Wherever a method is named below, the value is a machine-learned estimate of what it would give, not a calculation or measurement. Some random noise has been added.

Property: minimum segregation energy (interface minus semiconductor interior, at the most favourable site); system: carbon substituting for Si in the interfacial region of Lu/Si(110) (remark: an idealized interface); estimated r2SCAN value: -0.6 eV.
Applied to the EuSi₂/Si(110) interface with interstitial tungsten (remark: an idealized interface), estimated r2SCAN gives the segregation energy per dopant atom as -3.1 eV.
Turning to the beryllium-on-Si substitution at the interface of Y on Si(001) (remark: an idealized interface), the estimated r2SCAN interfacial dopant segregation energy amounts to -1.65 eV.
Method: estimated r2SCAN; property: segregation energy (minimum dopant energy over interface sites minus its energy within the semiconductor); structure: the CaAl₂ (relaxed from COD 1010450)/Si(001) heterointerface hosting the carbon-on-Si substitution (remark: an idealized interface); value: -0.24 eV.
Estimated r2SCAN | carbon substituting for Ge at the Ge(111) face beneath a layer of Lu₃Si₅ (AlB2 type with ordered vacancies) (remark: an idealized interface) | interface segregation energy (lowest-energy interface site minus semiconductor bulk site) | -2.2 eV
The estimated r2SCAN number for the segregation energy (best interface site versus semiconductor bulk, negative values favour pile-up) of zinc on a host lattice site at the boundary between SiGe(110) and a film of TaMoN (relaxed from COD 1525430) (remark: an idealized interface) is -0.6 eV.
We consider the Fe_i defect at the interface between Sr (fcc) and Si(001) (remark: an idealized interface), for which the estimated r2SCAN bulk-to-interface segregation energy is -1.1 eV.
Next is boron occupying one Si site at the Ta/SiGe(001) interface (remark: an idealized interface), where estimated r2SCAN puts the best-site segregation energy (interface minus semiconductor interior) at -0.8 eV.
Here the best-site segregation energy (interface minus semiconductor interior) for the lithium interstitial at the interface of Mo₂B on Si(001) (remark: an idealized interface) is given by estimated r2SCAN as -0.1 eV.
The estimated r2SCAN functional places the interface segregation energy (referenced to the dopant inside the semiconductor, negative if the best interface site attracts it) for the HfGe/Si(111) heterointerface hosting an extra gold atom between lattice sites (remark: an idealized interface) at -2.0 eV.
What does estimated r2SCAN give for the segregation energy per dopant atom of beryllium on a host lattice site at the Si(110) face beneath a layer of V (bcc) (remark: an idealized interface)? -1.6 eV.
Density functional theory with estimated r2SCAN puts the interfacial segregation energy (energy at the preferred interface site, taking the semiconductor interior as zero) for Nb₃Ir on Si(111) with an interstitial cobalt atom at the interface (remark: an idealized interface) at -1.8 eV.
The estimated r2SCAN data give the dopant segregation energy for a-HfSiO₄ on Si(001) with nitrogen substituting for Si at the interface (remark: an idealized interface; a learned potential made the glass) as about -1.9 eV.
What does estimated r2SCAN give for the bulk-to-interface segregation energy of an interface between Pt and Si(111) containing zinc occupying one Si site (remark: an idealized interface)? -1.7 eV.
